{"formula": "Pnma GdScO3(001) deposited on Pnma NdRhO3(001)", "xc": "ML-r²SCAN+rVV10 with HSE06 band edges", "remark": "4f levels left out", "VBO (GdScO3 − NdRhO3) [eV]": -1.3}
{"formula": "P3121 GeO2(01-11) deposited on R-3c Al2O3(01-12)", "xc": "ML-r²SCAN+rVV10 with HSE06 band edges", "VBO (GeO2 − Al2O3) [eV]": -0.2}
{"formula": "Pbcm PbO(100) deposited on P21 HfZrO4(001) [ferroelectric hafnia (100)]", "xc": "ML-r²SCAN+rVV10 with HSE06 band edges", "VBO (PbO − HfZrO4) [eV]": 2.6}
{"formula": "P-42m AgIn5Se8(001) deposited on F-43m ScPdSb(100)", "xc": "ML-r²SCAN+rVV10 with HSE06 band edges", "VBO (AgIn5Se8 − ScPdSb) [eV]": -1.5}
{"formula": "F-43m ZnS(110) deposited on P63/mmc WS2(0001)", "xc": "ML-r²SCAN+rVV10 with HSE06 band edges", "VBO (ZnS − WS2) [eV]": -1.3}
{"formula": "Pm-3m SrMnO3(100) deposited on I-42m Cu2WS4(001)", "xc": "ML-r²SCAN+rVV10 with HSE06 band edges", "VBO (SrMnO3 − Cu2WS4) [eV]": 0.0}
{"formula": "P4/nmm PrOBr(001) deposited on C2/m As2Te3(100)", "xc": "ML-r²SCAN+rVV10 with HSE06 band edges", "remark": "4f levels left out", "VBO (PrOBr − As2Te3) [eV]": -2.8}
{"formula": "Pnma SrSnO3(001) deposited on I-42m Ag2BaGeS4(001)", "xc": "ML-r²SCAN+rVV10 with HSE06 band edges", "VBO (SrSnO3 − Ag2BaGeS4) [eV]": -2.6}
{"formula": "R-3m Sr3V2O8(0001) deposited on Fm-3m PbF2(110)", "xc": "ML-r²SCAN+rVV10 with HSE06 band edges", "VBO (Sr3V2O8 − PbF2) [eV]": 0.4}
{"formula": "F-43m ZnS(111)B deposited on Fm-3m CdF2(111), lattice match 2", "xc": "ML-r²SCAN+rVV10 with HSE06 band edges", "VBO (ZnS − CdF2) [eV]": 3.5}
{"formula": "P63mc BeO(0001)A deposited on F-43m InAs(111)A", "xc": "ML-r²SCAN+rVV10 with HSE06 band edges", "VBO (BeO − InAs) [eV]": -4.3}
{"formula": "R3c BiAlO3(11-20) on Fd-3m ZnAl2O4(100)", "xc": "ML-r²SCAN+rVV10 with HSE06 band edges", "VBO (BiAlO3 − ZnAl2O4) [eV]": 0.7}
{"formula": "Pbcn AlTaO4(001) deposited on Pnma LaFeO3(110)", "xc": "ML-r²SCAN+rVV10 with HSE06 band edges", "VBO (AlTaO4 − LaFeO3) [eV]": -1.0}
{"formula": "F-43m ZnTe(110) deposited on P63mc AlN(10-10)", "xc": "ML-r²SCAN+rVV10 with HSE06 band edges", "VBO (ZnTe − AlN) [eV]": 2.0}
{"formula": "P3121 Te(10-10) deposited on Pm-3m KZnF3(100)", "xc": "ML-r²SCAN+rVV10 with HSE06 band edges", "VBO (Te − KZnF3) [eV]": 3.1}
{"formula": "I41/amd ScVO4(101) deposited on P63mc ZnO(11-20)", "xc": "ML-r²SCAN+rVV10 with HSE06 band edges", "VBO (ScVO4 − ZnO) [eV]": -1.0}
{"formula": "R-3m Ge4As2Te7(0001) on Fd-3m Ge(110), fit 2", "xc": "ML-r²SCAN+rVV10 with HSE06 band edges", "VBO (Ge4As2Te7 − Ge) [eV]": 0.0}
{"formula": "P3121 AlPO4(10-10) deposited on R-3m RbHoSe2(10-14)", "xc": "ML-r²SCAN+rVV10 with HSE06 band edges", "remark": "4f levels left out", "VBO (AlPO4 − RbHoSe2) [eV]": -5.2}
{"formula": "Ia-3 In2O3(100) deposited on P2/c NiWO4(010)", "xc": "ML-r²SCAN+rVV10 with HSE06 band edges", "VBO (In2O3 − NiWO4) [eV]": 0.0}
{"formula": "Pnma GeS(100) deposited on C2/c MgGeO3(11-1)", "xc": "ML-r²SCAN+rVV10 with HSE06 band edges", "VBO (GeS − MgGeO3) [eV]": 3.0}
{"formula": "P-1 CaGe2O5(100) deposited on P21/m HfSe3(001)", "xc": "ML-r²SCAN+rVV10 with HSE06 band edges", "VBO (CaGe2O5 − HfSe3) [eV]": -2.6}
{"formula": "P4/nmm BiOI(001) on P-4m2 InGaSb2(100) [zincblende (110)]", "xc": "ML-r²SCAN+rVV10 with HSE06 band edges", "VBO (BiOI − InGaSb2) [eV]": -2.5}
{"formula": "Fm-3m BaO(100) deposited on Fm-3m Ba2MgWO6(110), lattice match 2", "xc": "ML-r²SCAN+rVV10 with HSE06 band edges", "VBO (BaO − Ba2MgWO6) [eV]": 2.0}
{"formula": "R-3m Sb2Te2Se(0001) deposited on Pbcm CaNb2O4(011)", "xc": "ML-r²SCAN+rVV10 with HSE06 band edges", "VBO (Sb2Te2Se − CaNb2O4) [eV]": -0.2}